Estimates, from a fitted model

# ML-estimated average volume per atom [Å³]; ML-estimated shear modulus G [gigapascals]; ML-estimated bulk modulus [GPa]; ML-estimated melting point [kelvins]
Li3SiS3F: 16.66 21 38.7 1113
Na3Co4Te2O12: 11.83 40 92 1427
Mn0.7Cr2.3RhN: 11.63 100 185 1583
LiCuAlF6: 10.45 41 67 1081
KDyH2Si2SO9: 12.40 29 54 1111
BiSnO3F: 13.69 47 96 1295
Na2LaH2BrO5: 13.68 20 44.5 919
BaAlAs0.2P0.8O: 20.9 41 69 1852
GdBiS3: 23.6 29 60 1420
Pb7BrF6: 21.2 15 43.7 739
Gd2Pb6S3I12: 36.0 11 22.1 883
AgTe5As4H4BrO5: 20.1 11 21.4 582
Ga2CoTe: 19.06 36 71 995
N4GeC4: 18.19 10 16.4 476
Cs3Ni3Sb2F15: 17.19 17 30.9 994
NaGd3ReO10: 12.88 55 118 1692
CuTmSe2ClO6: 15.48 23 40.1 1055
ZnFeGe2O6 [P21/c]: 11.42 51 126 1446
SrLaHo2B13O25: 10.48 56 110 1434
Na4Sc3Si4IO14: 13.55 46 93 1662
Mg2SrCu9 [P63/mmc]: 15.30 38 85 1110
MgGaF6 [R-3]: 11.80 40 26.0 1079
Ca3PrBe2Si2As6O20: 13.59 36 72 1212
NH4PdSF3: 10.85 10 23.1 486